Output of a DFT surrogate for known or invented materials.

We ran ML-r2SCAN+rVV10 on glassy silicon lanthanum oxynitride (Si0.65La0.35O0.545N0.853) (remark: a learned potential made the glass) and found that its formation energy is -2.09 eV/atom.
When non-crystalline B0.37Co0.3Fe0.26Ta0.07 is calculated with ML-r2SCAN (remark: a learned potential made the glass), the formation energy is -0.07 eV/atom.
We ran ML-r2SCAN+rVV10 on a-Hf28.5Zn12.2O39.1N20.1 (remark: a learned potential made the glass) and found that its formation energy is -2.57 eV/atom.
When amorphous W32As51Se17 is calculated with ML-r2SCAN+rVV10 (remark: a learned potential made the glass), the formation energy is -0.08 eV/atom.
When glassy Te0.39Sb0.36Se0.25 is calculated with ML-r2SCAN+rVV10 (remark: a learned potential made the glass), the formation energy is -0.07 eV/atom.
When amorphous Si54Hf31Ta15 oxynitride with 11% N is calculated with ML-r2SCAN+rVV10 (remark: a learned potential made the glass), the formation energy is -2.93 eV/atom.
When glassy SiBH (atomic ratio Si:B:H = 47:19:34, mass density 2.027 g cm⁻³) is calculated with ML-r2SCAN+rVV10 (remark: a learned potential made the glass), the formation energy is 0.18 eV/atom.
When a-Ga21.8Lu21.8O39N17.5 is calculated with ML-r2SCAN+rVV10 (remark: a learned potential made the glass), the formation energy is -2.33 eV/atom.
We ran ML-r2SCAN+rVV10 on a-Sn–In–Hf–O (17.7 at.% Sn, 12 at.% In, 5.7 at.% Hf and 64.7 at.% O) (remark: a learned potential made the glass) and found that its formation energy is -2.10 eV/atom.
When amorphous Sr67C33 at 2.637 g/cm³ is calculated with ML-r2SCAN+rVV10 (remark: a learned potential made the glass), the formation energy is 0.02 eV/atom.
When glassy Si0.69Ca0.2P0.11O1.86 is calculated with ML-r2SCAN+rVV10 (remark: a learned potential made the glass), the formation energy is -2.98 eV/atom.
When amorphous Sb45Ge5Si50 is calculated with ML-r2SCAN+rVV10 (remark: a learned potential made the glass), the formation energy is 0.21 eV/atom.
When glassy Sb0.39S0.31Ge0.18Sn0.12 is calculated with ML-r2SCAN+rVV10 (remark: a learned potential made the glass), the formation energy is -0.08 eV/atom.
We ran ML-r2SCAN+rVV10 on glassy Te0.75Se0.15In0.1 (remark: a learned potential made the glass) and found that its formation energy is -0.02 eV/atom.
When glassy Hf0.45Zr0.21Y0.18Nb0.16O1.99 is calculated with ML-r2SCAN+rVV10 (remark: a learned potential made the glass), the formation energy is -3.60 eV/atom.
We ran ML-r2SCAN+rVV10 on glassy Nb0.53Si0.28Ta0.19O2.36 (remark: a learned potential made the glass) and found that its formation energy is -2.90 eV/atom.
We ran ML-r2SCAN+rVV10 on glassy indium gallium zinc oxide (Zn/(In+Ga+Zn) = 0.24, Ga/(In+Ga+Zn) = 0.23) (remark: a learned potential made the glass) and found that its formation energy is -1.78 eV/atom.
We ran ML-r2SCAN+rVV10 on glassy Y0.29Hf0.28Ta0.25Ti0.18O1.98 (remark: a learned potential made the glass) and found that its formation energy is -3.53 eV/atom.
When amorphous B83Y9Ba8 oxynitride with 58% N is calculated with ML-r2SCAN+rVV10 (remark: a learned potential made the glass), the formation energy is -1.73 eV/atom.
We ran ML-r2SCAN+rVV10 on glassy Sn0.54W0.3Hf0.16O2.3 (remark: a learned potential made the glass) and found that its formation energy is -2.18 eV/atom.
When amorphous B61O20Ti19 at 2.443 g/cm³ is calculated with ML-r2SCAN+rVV10 (remark: a learned potential made the glass), the formation energy is -0.90 eV/atom.
We ran ML-r2SCAN on amorphous Nb57Hf43 (remark: a learned potential made the glass) and found that its formation energy is 0.12 eV/atom.
When glassy calcium titanium oxynitride (Ca0.7Ti0.3O0.52N0.52) is calculated with ML-r2SCAN+rVV10 (remark: a learned potential made the glass), the formation energy is -2.19 eV/atom.
We ran ML-r2SCAN+rVV10 on amorphous Y54N41O5 at 2.877 g/cm³ (remark: a learned potential made the glass) and found that its formation energy is -1.57 eV/atom.
When glassy BNH (atomic ratio B:N:H = 43:27:30, mass density 2.346 g cm⁻³) is calculated with ML-r2SCAN+rVV10 (remark: a learned potential made the glass), the formation energy is -0.43 eV/atom.
We ran ML-r2SCAN on non-crystalline Co0.58Nb0.21P0.11Zr0.1 (remark: a learned potential made the glass) and found that its formation energy is -0.19 eV/atom.
We ran ML-r2SCAN+rVV10 on glassy Se0.41Te0.36Sb0.15Si0.08 (remark: a learned potential made the glass) and found that its formation energy is -0.11 eV/atom.
We ran ML-r2SCAN+rVV10 on amorphous Al56Cu17La17Si10 oxide (remark: a learned potential made the glass) and found that its formation energy is -3.07 eV/atom.
We ran ML-r2SCAN+rVV10 on glassy LuBOx (Lu:B = 59:41) (remark: a learned potential made the glass) and found that its formation energy is -3.34 eV/atom.
We ran ML-r2SCAN+rVV10 on glassy Se0.42Ge0.39C0.19 (remark: a learned potential made the glass) and found that its formation energy is -0.09 eV/atom.
When glassy indium zinc oxide (Zn/(In+Zn) = 0.45) is calculated with ML-r2SCAN+rVV10 (remark: a learned potential made the glass), the formation energy is -1.68 eV/atom.
We ran ML-r2SCAN+rVV10 on glassy TiSiOx (Ti:Si = 67:33) (remark: a learned potential made the glass) and found that its formation energy is -3.16 eV/atom.